Estimated by a model fitted to DFT

## monoclinic HfO2 in P21/c, K on Hf's site next to Mg on Hf's site
ML-estimated DFT-HSE06 results
complex binding energy (EF at the CBM, positive means attraction): -0.79 eV

## 4H-silicon carbide in P63mc, #186, pair made of Bi on the Si site and vanadium on the Si site
ML-predicted DFT-HSE06 results
complex binding energy ((Bi_{Si}–vanadium_{Si})′′ formed from Bi_{Si}′ + vanadium_{Si}′, positive means attraction): -0.03 eV

## gallium arsenide, Sr–vacancy defect pair (Sr_{Ga}–V_{Ga})
ML-estimated DFT-HSE06 results
complex binding energy ((Sr_{Ga}–V_{Ga})^× formed from Sr_{Ga}^× + V_{Ga}^×, positive means attraction): 1.41 eV

## sphalerite (zinc sulfide), defect pair of a B substitutional on Zn and a Cl substitutional on S
ML-predicted DFT-HSE06 results
complex binding energy ((B_{Zn}–Cl_{S})^•• formed from B_{Zn}^• + Cl_{S}^•, positive means attraction): -0.36 eV